Estimates from a network trained on simulations

Rb3Ba6Np3Sc2S19 in C2; ML-r2SCAN + SOC; spin-splitting energy ΔE (VB): 0.85 meV
HfOH2 in Pmmn, #59; ML-r2SCAN + SOC; spin-splitting energy ΔE (VB): 0.00 meV
Ba2VO3N in Immm, #71; ML-r2SCAN + SOC; spin-splitting energy ΔE (VB): 0.00 meV
Li2BiSbSeS3 in R3m; ML-r2SCAN + SOC; spin-splitting energy ΔE (VB): 50.38 meV
LaWS4Br in C2/m, #12; ML-r2SCAN + SOC; spin-splitting energy ΔE (VB): 0.00 meV
Ge7H7SO in P21/c, #14; ML-r2SCAN + SOC; spin-splitting energy ΔE (VB): 0.00 meV
BaB4O6F2 in Cc, #9; ML-r2SCAN + SOC; spin-splitting energy ΔE (VB): 0.47 meV
Cs3SnFe2F9 in P-3m1, #164; ML-r2SCAN + SOC; spin-splitting energy ΔE (VB): 0.00 meV
Rb2TlSbCl6 in R3, #146; ML-r2SCAN + SOC; spin-splitting energy ΔE (VB): 2.80 meV
Sr5GeTe2As6 in P21, #4; ML-r2SCAN + SOC; spin-splitting energy ΔE (VB): 9.85 meV
RbNaReH9 in Pnma, #62; ML-r2SCAN + SOC; spin-splitting energy ΔE (VB): 0.00 meV
RbV2AsO8 in P-3, #147; ML-r2SCAN + SOC; spin-splitting energy ΔE (VB): 0.00 meV